Surrogate-model predictions

cubic Laves phase PrPt₂ (111)/trigonal SiO₂ (10-10) by ML-predicted r2SCAN+rVV10 (remark: this method failed a lab check: work of separation) -> ideal work of separation 3.3 J/m^2
AgMg (110)–C-terminated antiperovskite-structured Ti₃AlC (111) interface by ML-predicted r2SCAN+rVV10 (remark: this method has passed no lab check, and failed one on pairs that react) -> ideal work of separation 2.77 J/m^2
CuZn (110)–Si-terminated A15-structured V₃Si (111) interface by ML-predicted r2SCAN+rVV10 (remark: this method has passed no lab check, and failed one on pairs that react) -> ideal work of separation 3.22 J/m^2
trigonal HfSe₂ (0001)/tetragonal RbN₃ (001) by ML-predicted r2SCAN+rVV10 -> ideal work of separation 0.21 J/m^2
I41/a BaWO4(001) on P42/nmc ZrO2(001) by ML-predicted r2SCAN+rVV10 -> ideal work of separation 1.39 J/m^2
cubic TiRu (110)/fcc Co (111) by ML-predicted r2SCAN+rVV10 -> ideal work of separation 4.85 J/m^2
rhombohedral YI₃ (0001)/cubic NaCl (100) by ML-predicted r2SCAN+rVV10 -> ideal work of separation 0.16 J/m^2
hexagonal Tm (10-11)/cubic FeRh (111) by ML-predicted r2SCAN+rVV10 -> ideal work of separation 3.75 J/m^2
Pm-3n Nb3Ge(110) on I4/mmm VNi3(001) by ML-predicted r2SCAN+rVV10 -> ideal work of separation 4.49 J/m^2
NaTl-type LiGa (100)/cubic LuRh₂ (110) by ML-predicted r2SCAN+rVV10 -> ideal work of separation 3.14 J/m^2
Ca (111)–TaN-terminated ε-Fe2N-structured Ta₂N (10−11) interface by ML-predicted r2SCAN+rVV10 (remark: this method has passed no lab check, and failed one on pairs that react) -> ideal work of separation 2.08 J/m^2
trigonal Ta₂C (0001)/tetragonal NbPd₃ (112) by ML-predicted r2SCAN+rVV10 -> ideal work of separation 4.87 J/m^2
body-centered tetragonal In (101)/tetragonal Zr₃Te (100) by ML-predicted r2SCAN+rVV10 -> ideal work of separation 2.18 J/m^2
trigonal Ti₂O (01-11)/cubic TiRu (100) by ML-predicted r2SCAN+rVV10 -> ideal work of separation 4.25 J/m^2
cubic SiC₂N₄ (110)/half-Heusler YPtSb (110) by ML-predicted r2SCAN+rVV10 -> ideal work of separation 0.71 J/m^2
cubic ZrRu (111)/rhombohedral SmSI (0001) by ML-predicted r2SCAN+rVV10 (remark: this method failed a lab check: work of separation) -> ideal work of separation 1.25 J/m^2
fluorite-type PrH₂ (110)/cubic HoTl (110) by ML-predicted r2SCAN+rVV10 -> ideal work of separation 1.86 J/m^2
tetragonal MoO₂ (101)/orthorhombic TlF (100) by ML-predicted r2SCAN+rVV10 (remark: this method failed a lab check: work of separation) -> ideal work of separation 0.66 J/m^2
Fd-3m LaRu2(111) on Pnma SrCaGe(001) by ML-predicted r2SCAN+rVV10 (remark: this method failed a lab check: work of separation) -> ideal work of separation 1.71 J/m^2
tetragonal Mn₃Ga (001)/bcc Na (100) by ML-predicted r2SCAN+rVV10 -> ideal work of separation 1.1 J/m^2
Fe (110)–wolframite-structured InTaO₄ (010) interface by ML-predicted r2SCAN+rVV10 (remark: this method failed a lab check: a work of adhesion's change between two substrates) -> ideal work of separation 2.04 J/m^2
NaCl-type TbTe (100)/zircon-type HfSiO₄ (110) by ML-predicted r2SCAN+rVV10 (remark: this method failed a lab check: work of separation) -> ideal work of separation 0.61 J/m^2
tetragonal Zr₂Si (101)/orthorhombic RbO (013) by ML-predicted r2SCAN+rVV10 (remark: this method failed a lab check: work of separation) -> ideal work of separation 0.71 J/m^2
hexagonal TaSi₂ (0001)/cubic BaMoO₃ (100) by ML-predicted r2SCAN+rVV10 -> ideal work of separation 2.72 J/m^2
P6/mmm TiB2(10-12) on P4/mcc NbTe4(100) by ML-predicted r2SCAN+rVV10 -> ideal work of separation 1.86 J/m^2
hcp Lu (10-10)/hexagonal TaB₂ (10-11) by ML-predicted r2SCAN+rVV10 -> ideal work of separation 3.38 J/m^2
orthorhombic Ge₂ON₂ (110)/rock-salt KF (100) by ML-predicted r2SCAN+rVV10 -> ideal work of separation 1.06 J/m^2
R-3m PdCoO2(01-12) on Pm-3n V3Sb(110) by ML-predicted r2SCAN+rVV10 -> ideal work of separation 4.05 J/m^2
hexagonal Hf₅Si₃ (0001)/cubic Si (111) by ML-predicted r2SCAN+rVV10 (remark: this method failed a lab check: work of separation) -> ideal work of separation 3.42 J/m^2
tetragonal BaTe₃ (100)/trigonal Ag₂BaS₂ (10-11) by ML-predicted r2SCAN+rVV10 -> ideal work of separation 0.45 J/m^2
ZrSi2-type HfGe₂ (001)/hexagonal Cr₂AlC (0001) by ML-predicted r2SCAN+rVV10 -> ideal work of separation 4.14 J/m^2
Fm-3m Ag(100) on Pnma PtSi(100) by ML-predicted r2SCAN+rVV10 -> ideal work of separation 2.33 J/m^2